Values estimated by a neural network for materials that may not exist

With ML-DFT (r2SCAN), we obtain for the monoclinic Mg2PtBi2(110) surface (C2/m) a WF of 3.9 eV. Calculations on interstitial N in Zn2PN3 (Cmc21) with ML-r²SCAN with HSE06 band edges (remark: further charges may be stable) yield a (0/-1) charge transition level above the VBM of 2.6 eV. Calculations on TiZn on amorphous SiO2 with ML-DFT (r2SCAN) (remark: a learned potential made the glass; this method failed a lab check) yield an EWF of 4.0 eV. Calculations on Zr3AlH2 (Ama2) with ML-r²SCAN, from the Fermi surface yield a mean plasma frequency of 3.3 eV. With ML-r²SCAN with HSE06's shift, we obtain for a-Sn21.1In10Al4.7O64.2 (remark: a learned potential made the glass; this method failed a lab check) a predicted Tauc band gap of 2.4 eV. With ML-GW (G₀W₀@HSE06), we obtain for monoclinic RbFeNbSe3 (P21/m) a predicted band gap Eg of 0.7 eV. With ML-DFT (r2SCAN), we obtain for cubic LaPdAuIn (F-43m) a bulk modulus K of 90 GPa. Calculations on Au3Hf on amorphous SiO2 with ML-DFT (r2SCAN) (remark: a learned potential made the glass; this method failed a lab check) yield an EWF of 4.3 eV. Calculations on Cs2Be7TlHf8Te8 (P1) with ML-r²SCAN+rVV10 yield a bulk modulus K of 42 GPa. Calculations on phosphorus at the silicon position (P_Si) in monoclinic Ba2CuSi2O7 (C2/c) (optimal growth conditions for forming the defect) with ML-r²SCAN with HSE06 band edges (remark: further charges may be stable) yield a defect formation energy with EF halfway between the VBM and CBM of 0.2 eV. With ML-DFT (r2SCAN), we obtain for monoclinic SrIrO3 (P21/c) a bulk modulus K of 152 GPa. With ML-DFT (r2SCAN), we obtain for Sc3NiC4 (Immm) a predicted band gap Eg of 0.0 eV. With ML-DFT (r2SCAN), we obtain for a Cd3Mo/a-HfO2 stack (remark: a learned potential made the glass) a work per unit area to separate the interface without relaxation of 0.7 J m-2. Calculations on the rhodium(100)/MoSSe monolayer (Se side down) contact with ML-r²SCAN+rVV10 with HSE06 band edges (remark: this method failed a lab check) yield an n-type Schottky barrier height of 1.0 eV. Calculations on hexagonal LiPb3SiS4Br3 (P63) with ML-DD-RSH-CAM with spin-orbit coupling yield a predicted band gap Eg of 3.5 eV. With ML-DFT (r2SCAN), we obtain for tetragonal WO2(SeO3) (P4/ncc) (temperature: 300) an average LTC at 300 K excluding isotope scattering, from r2SCAN Boltzmann transport calculations of 4 W m⁻¹ K⁻¹.